Machine-learning estimates, not calculations

{"formula": "Al2O3", "sg": "R-3c", "case": "As migration by the vacancy mechanism, corundum, on O's site, paired with a vacancy of O, charge +1", "xc": "ML-r2SCAN", "migration barrier [eV]": 2.89}
{"formula": "4H-SiC", "sg": "P63mc", "case": "Be on C's site next to Sc on Si's site", "xc": "estimated HSE06", "binding energy of the complex (positive = bound) for Be_C[1+] + Sc_Si[0] + 2 h⁺ → (Be_C-Sc_Si)[3+] [eV]": 2.11}
{"formula": "β-trisilicon tetranitride", "case": "substitutional C impurity at the Si site next to a substitutional Te impurity at the N site", "xc": "ML-HSE06", "binding energy of the complex (positive = bound) for neutral pair from neutral constituents [eV]": 3.67}
{"formula": "HfO2", "sg": "Pca21", "case": "vanadium migration by the interstitial mechanism, polar orthorhombic, charge +3", "xc": "ML-predicted r2SCAN", "migration barrier [eV]": 2.47}
{"formula": "2H-aluminium nitride", "case": "substitutional In impurity at the Al site next to a substitutional Ti impurity at the Al site", "xc": "ML-HSE06", "binding energy of the complex (positive = bound) for In_Al[0] + Ti_Al[0] → (In_Al-Ti_Al)[0] [eV]": 0.03}
{"formula": "rhombohedral lanthanum aluminum oxide", "case": "substitutional Sb impurity at the La site next to a vacancy on the La sublattice", "xc": "ML-predicted HSE06", "remark": "shallow levels aren't counted", "(3−/5−) defect level below the bottom of the conduction band [eV]": 0.26}
{"formula": "zircon-type hafnium orthosilicate", "case": "substitutional Cl impurity at the O site next to a N interstitial defect", "xc": "ML-HSE06", "binding energy of the complex (positive = bound) for Cl_O[1+] + N_i[1−] → (Cl_O-N_i)[0] [eV]": 0.9}
{"formula": "beta-gallia", "case": "substitutional Mo impurity at the Ga site next to a substitutional Sn impurity at the Ga site", "xc": "ML-estimated HSE06", "remark": "shallow levels aren't counted", "(3+/2+) defect level above the top of the valence band [eV]": 1.71}
{"formula": "cubic indium sesquioxide", "case": "substitutional As impurity at the In site next to a substitutional N impurity at the O site", "xc": "ML-estimated HSE06", "remark": "shallow levels aren't counted", "(5+/4+) defect level above the top of the valence band [eV]": 0.56}
{"formula": "monoclinic zirconium oxide", "case": "substitutional Cl impurity at the O site next to a Cu interstitial defect", "xc": "ML-estimated HSE06", "binding energy of the complex (positive = bound) for Cl_O[0] + Cu_i[1−] → (Cl_O-Cu_i)[1−] [eV]": 0.69}
{"formula": "HfZrO4", "sg": "Pc", "case": "In on Hf's site next to Y on Zr's site, an ordered alloy", "xc": "ML-estimated HSE06", "remark": "shallow levels aren't counted", "(1+/0) defect level below the bottom of the conduction band [eV]": 5.07}
{"formula": "wurtzite ZnO", "sg": "P63mc", "case": "Ge on Zn's site next to Ti on Zn's site", "xc": "estimated HSE06", "binding energy of the complex (positive = bound) for Fermi level in the middle of the gap [eV]": -1.66}
{"formula": "α-quartz germanium oxide", "sg": "P3121", "case": "substitutional La impurity at the Ge site next to a substitutional Sc impurity at the Ge site", "xc": "ML-estimated HSE06", "binding energy of the complex (positive = bound) for La_Ge[1−] + Sc_Ge[1−] → (La_Ge-Sc_Ge)[2−] [eV]": -0.55}
{"formula": "wurtzite gallium(III) nitride", "sg": "P63mc", "case": "Co interstitial defect next to an O interstitial defect", "xc": "ML-estimated HSE06", "binding energy of the complex (positive = bound) for Co_i[2+] + O_i[1+] → (Co_i-O_i)[3+] [eV]": 0.48}
{"formula": "sinoite (disilicon dinitride oxide)", "case": "substitutional C impurity at the O site next to a substitutional Sr impurity at the Si site", "xc": "ML-predicted HSE06", "remark": "shallow levels aren't counted", "(1+/0) defect level above the top of the valence band [eV]": 1.62}
{"formula": "zinc-blende ZnSe", "case": "Cr_i diffusion, q = +2", "xc": "ML-estimated HSE06", "migration barrier [eV]": 0.77}
{"formula": "elemental silicon-I", "case": "substitutional Ag next to a N interstitial defect", "xc": "ML-HSE06", "remark": "shallow levels aren't counted", "(0/1−) defect level above the top of the valence band [eV]": 0.78}
{"formula": "indium gallium zinc oxide", "sg": "P2/m", "case": "substitutional N impurity at the O site next to a substitutional Si impurity at the Zn site, chemically ordered alloy", "xc": "ML-estimated HSE06", "binding energy of the complex (positive = bound) for N_O[3+] + Si_Zn[2+] → (N_O-Si_Zn)[5+] [eV]": -1.93}
{"formula": "ceria (cerium(IV) oxide)", "case": "substitutional C impurity at the O site next to a Mn interstitial defect", "xc": "surrogate HSE06", "binding energy of the complex (positive = bound) for C_O[1+] + Mn_i[1+] → (C_O-Mn_i)[2+] [eV]": 1.72}
{"formula": "h-BN", "sg": "P63/mmc", "case": "Ag on B's site next to As on N's site", "xc": "surrogate HSE06", "remark": "shallow levels aren't counted", "(3+/2+) defect level above the top of the valence band [eV]": 0.48}